This document contains no calculations or measurements, only machine-learned estimates of what each named method would give. Some random noise has been added.

With ML-predicted r2SCAN meta-GGA, the relaxed work of separation (impurity left on the energetically preferred surface) for the Ag(111)-on-rock salt-structured SrO(001) interface carrying H at a coverage of 3/4 ML (remark: not checked against measurements) is about 0.9 J/m^2.
At the ML-predicted HSE06 hybrid DFT level, the interstitial-to-cluster binding energy for diamond-cubic germanium (#227) containing one F atom in an interstitial position attached to the vacancy-centred InV cluster (remark: all defects neutral) is 1.6 eV.
We consider CrB-structured NbB(010) covered first with O at 4.8 atoms per nm² and then with Al3Sc(111) (remark: not checked against measurements), for which the ML-predicted r2SCAN meta-GGA relaxed separation work is 3.0 J/m^2.
The entry for B occupying one Si site at the interface of ScP (relaxed from COD 2310238) on Si(001) (remark: an idealized interface) records the ML-predicted r2SCAN meta-GGA interfacial segregation energy (energy at the preferred interface site, taking the semiconductor interior as zero) as about -0.6 eV.
For the iron-chlorine pair (Fe(i)–Cl(i)) in anatase titanium dioxide, the pairing energy (neutral pair from neutral constituents, positive = bound) at the ML-predicted HSE06 hybrid DFT level of theory is 3.48 eV.
Evaluating the solute segregation energy (energy with the dopant at its preferred interface site less that with it in the semiconductor) for one Ga atom in place of a host Si atom in the interfacial region of HfN/Si(001) (remark: an idealized interface) with ML-predicted r2SCAN meta-GGA gives -0.3 eV.
For a Zr–Y defect pair (Zr_{i}–Y_{Si}) in zinc-blende Si0.5Ge0.5 (ordered arrangement of the alloy atoms), the pair binding energy for neutral defects (positive = bound) at the ML-predicted HSE06 hybrid DFT level of theory is 2.3 eV.
The short answer is that the ML-predicted HSE06 hybrid DFT binding energy (positive if they attract) (between neutral defects) for a pair made of substitutional tantalum and substitutional oxygen (Ta_Ge–O_Ge) in germanium is about 3.22 eV.
We report the ML-predicted r2SCAN meta-GGA interfacial segregation energy (energy at the preferred interface site, taking the semiconductor interior as zero) for a single Mn interstitial in the interfacial region of Tm/SiGe(001) (remark: an idealized interface) as -1.7 eV.
If ML-predicted r2SCAN meta-GGA is used for Al(001)/rock salt-structured HfC(110) with 12.1 atoms of Ti per square nanometre between film and substrate (remark: not checked against measurements), the resulting relaxed work of adhesion is 3.6 J/m^2.
ML-predicted r2SCAN meta-GGA predicts the bulk-to-interface transfer energy (dopant energy at the best interface site minus that in the semiconductor) for one Mn atom in an interstitial position at the interface of W (bcc) on Ge(110) (remark: an idealized interface) to be -3.6 eV.
